The numbers that follow are not calculations or measurements: all are machine-learned estimates of what the specified method would give. Some random noise has been added.

The value we adopt for the ML-predicted r2SCAN+rVV10 interfacial work of separation of Au(111)/FeSi-type RhSi(001) with 3.7e14 S atoms per square centimetre between film and substrate (remark: this method has passed no lab check, and failed one on pairs that react) is 0.7 J/m².
Q: What is the ML-predicted r2SCAN+rVV10 work of separation (relaxed, with the impurity staying on whichever surface gives the lower energy) for Mo-ended CuAl2-type Mo2B(001) coated with Y(0001), with 5.4 atoms of B per square nanometre at the boundary (remark: this method has passed no lab check, and failed one on pairs that react)? A: 4.0 J/m2.
We consider Cr(110) on Zr-ended SrZrO3(101) (orthorhombic perovskite structure) with H impurities at 6.0e14 cm⁻² trapped beneath the film (remark: this method failed a lab check: a work of adhesion's change between two substrates), for which the ML-predicted r2SCAN+rVV10 separation energy per unit area (after relaxation, impurity kept on the side that minimizes the energy) is 1.5 J/m².
If ML-predicted r2SCAN is used for the interface between Ta(110) and Fe2P-type Pd2Si(10-11) containing Zr at a dose of 8.2e14 cm^-2 (remark: not checked against measurements), the resulting work of adhesion (energy per area to part the interface into relaxed surfaces, leaving the impurity where the energy is lower) is 3.6 J/m2.
The ML-predicted r2SCAN+rVV10 result for the work of separation (relaxed separated slabs minus the joined interface, per unit area, with the impurity on its preferred side) of Ag(111) deposited over H at 0.65 monolayer coverage on Mn5Si3-type Ti5Si3(10-10) (remark: this method has passed no lab check, and failed one on pairs that react) is 1.6 J/m².
Applied to Ta(110) on Ni2Si(100) (Co2Si structure) with 2.6 atoms/nm² of H where the two meet (remark: this method has passed no lab check, and failed one on pairs that react), ML-predicted r2SCAN+rVV10 gives the relaxed work of separation (cost per unit area of detaching the film, with the impurity on the more favourable face) as about 4.34 J/m2.
With the ML-predicted r2SCAN functional, the interfacial work of separation for the Ir(111)/baddeleyite-type ZrO2(111) junction incorporating N at 0.12 monolayer coverage (remark: not checked against measurements) works out to about 0.6 J/m2.
In ML-predicted r2SCAN, the relaxed work of separation associated with Cu(001) bonded to TaB(111) (CrB structure) with a sheet density of 1.3e15 C atoms per cm² in between (remark: not checked against measurements) is about 1.7 J/m².
When Cr(110) on LiTaO3(10-10) (lithium niobate structure) with C impurities at 2.1e14 cm⁻² where the two meet (remark: not checked against measurements) is treated with ML-predicted r2SCAN, the relaxed film-substrate work of separation is 1.2 J/m2.
The relaxed adhesion energy (work per area to split the interface, minimized over which surface keeps the impurity) for anti-CdI2-type Ta2C(01-11) coated with Nb(110), with N at 3.4 atoms per nm² at the boundary (remark: not checked against measurements), according to ML-predicted r2SCAN, is 3.4 J/m².
For Pt(001)/α-cristobalite-type SiO2(101) with 8.2e14 Mg atoms per square centimetre between film and substrate (remark: not checked against measurements), the work of separation (relaxed, with the impurity staying on whichever surface gives the lower energy) expected from ML-predicted r2SCAN is 0.42 J/m2.
System: TiN(001) on Ti-ended TiB2(0001) (aluminium diboride structure) with 0.41 ML of C where the two meet (remark: not checked against measurements); functional: ML-predicted r2SCAN; relaxed work of separation (impurity left on the energetically preferred surface): 1.6 J/m².
The ML-predicted r2SCAN relaxed work of adhesion for the Mo(110)/NbB(111) (CrB structure) boundary decorated with 10.7 S atoms per square nanometre (remark: not checked against measurements) is about 1.3 J/m2.
With ML-predicted r2SCAN+rVV10, the film-substrate work of separation (including relaxation, with the impurity remaining on the surface where it is more stable) for Mo-ended A15-type Mo3Si(001) covered first with an amount of O equivalent to 0.95 ML and then with Ag(111) (remark: this method has passed no lab check, and failed one on pairs that react) is 0.8 J/m2.
The ML-predicted r2SCAN functional places the interfacial work of separation for Ag(001) deposited over a sheet density of 8.4e14 H atoms per cm² on Ti-ended Mn5Si3-type Ti5Si3(0001) (remark: not checked against measurements) at 1.3 J/m2.
We consider a layer of Rh(001) on a substrate of Ga2O3(100) (β-gallia structure) with 14.2 S atoms per square nanometre sandwiched between them (remark: this method failed a lab check: a work of adhesion's change between two substrates), for which the ML-predicted r2SCAN+rVV10 work of adhesion (energy per area to part the interface into relaxed surfaces, leaving the impurity where the energy is lower) is 0.47 J/m2.
At the ML-predicted r2SCAN level, the relaxed adhesion energy (work per area to split the interface, minimized over which surface keeps the impurity) for an interface holding 2.50 ML of Zr between K(110) and N-ended ε-Fe2N-type Ta2N(0001) (remark: not checked against measurements) is about 0.79 J/m2.
